Surrogate-model predictions

Within estimated r2SCAN+rVV10, Pt3Sn (111)/Si-terminated La2SiO5 (010) (remark: this method failed a lab check: a work of adhesion's change between two substrates) is found to have a work of separation of 0.9 J/m².
YbHg (110) covered by Ca (111) was studied in estimated r2SCAN+rVV10, where its work of separation equals 1.4 J/m².
Co2FeSi (100) covered by Co2MnSi (211) was studied in estimated r2SCAN+rVV10, where its work of separation equals 4.4 J/m².
Within estimated r2SCAN+rVV10, Au (001)/CaCO3 (10−14) (remark: this method failed a lab check: a work of adhesion's change between two substrates) is found to have a work of separation of 0.6 J/m².